At the ML-r2SCAN level, Zn4CuHg4Ir2 in Imma shows a bulk modulus K of 102 GPa.